# Neural-network predictions for real and hypothetical materials (not calculations)

RuCrLaSrO6 in P2
functional: ML-r2SCANh
formation energy from the elements: -2.64 eV atom⁻¹

Al2Ag3Mg2 in C2/m
functional: ML-r2SCAN meta-GGA
formation energy from the elements: -0.08 eV atom⁻¹

Ga3PtMg3 in C2/m
functional: ML-r2SCAN meta-GGA
formation energy from the elements: -0.43 eV atom⁻¹

SnHgCu2Te3S in Cm
functional: ML-r2SCAN+rVV10
formation energy from the elements: -0.19 eV atom⁻¹

SrZn4Hg2Se7 in P63/mmc
functional: ML-r2SCAN+rVV10
formation energy from the elements: -0.80 eV atom⁻¹

Hf3LiN4 in R-3m
functional: ML-r2SCAN meta-GGA
formation energy from the elements: -1.75 eV atom⁻¹

Si16C16HCl in P21/c
functional: ML-r2SCAN+U+rVV10
formation energy from the elements: -0.29 eV atom⁻¹

ZnAgBaGe2 in I-4m2
functional: ML-DFT (PBEsol)
formation energy from the elements: -0.39 eV atom⁻¹

ThAgRbS3 in Cmcm
functional: ML-r2SCAN+rVV10
formation energy from the elements: -1.65 eV atom⁻¹

Pt2PdIr2 in C2/m
functional: ML-r2SCAN meta-GGA
formation energy from the elements: 0.05 eV atom⁻¹

BaGeP2O8 in C2/m
functional: ML-r2SCAN meta-GGA
formation energy from the elements: -2.59 eV atom⁻¹

Nb2HfPo9 in P2_1/m
functional: ML-vdW-DF-cx
formation energy from the elements: -0.22 eV atom⁻¹